Output of a DFT surrogate for real and hypothetical materials.

compound & space group & system & theory & remark & result \\
\hline
BiCoWO6 & P-31c & - & ML-r²SCAN & - & bulk modulus 158 GPa \\
Ga$_{5}$As$_{2}$PS$_{3}$ & P1, no. 1 & As antisite on the P site & ML-r²SCAN with HSE06 band edges & further charges may be stable & transition level above valence band (+1/0) 0.01 eV \\
Rb$_{2}$AuI$_{5}$ & I4mm, no. 107 & - & ML-r²SCAN+rVV10 & - & hole mass 0.55 m_e \\
W$_{3}$Al gate on amorphous HfO$_{2}$ & - & - & ML-r²SCAN & a learned potential made the glass; this method failed a lab check & effective work function 3.71 eV \\
ZnSe (zinc monoselenide) & P6$_{3}$mc, no. 186 & (21-30) surface, from the bulk band edges & ML-r²SCAN & - & ionization energy 5.95 eV \\
CaCu$_{3}$TiTc$_{3}$O$_{12}$ & R-3, no. 148 & - & ML-r²SCAN+U & - & hole mass 2.78 m_e \\
C$_{9}$Cl$_{10}$BF$_{4}$SbS$_{2}$ & P-1, no. 2 & - & ML-r²SCAN+rVV10 & - & estimated band gap 2.31 eV \\
crystalline Hf3WN4 on amorphous ZrO2 with 4.5 O/nm² between them & - & - & ML-r²SCAN & a learned potential made the glass & unrelaxed work of separation 5.53 J/m² \\
Sc$_{3}$AuC(1 0 0) slab & I4/mcm, no. 140 & - & ML-r²SCAN+D4 & - & surface energy 1.52 J/m2 \\
MoTeO$_{6}$ & P-1, no. 2 & at 300 K & ML-r²SCAN & - & isotopically pure lattice thermal conductivity 19.6 W/(m K) \\
La$_{2}$Ni$_{3}$/GaN (0001) interface & - & - & ML-r²SCAN & - & interface energy 0.42 J/m² \\
junction between LaInO3 and LaAl0.25Lu0.75O3, coherently strained to (001)-oriented BiAl0.75Lu0.25O3 & - & - & an ML model of a dielectric-dependent hybrid with spin–orbit coupling & this method failed a lab check & hole barrier from the first layer into the second -0.23 eV \\